formula & space group & functional & modulus of elasticity in shear [GPa] \\
\hline
AlLa$_{2}$Se & Cmcm, #63 & ML-r²SCAN+rVV10 & 33 \\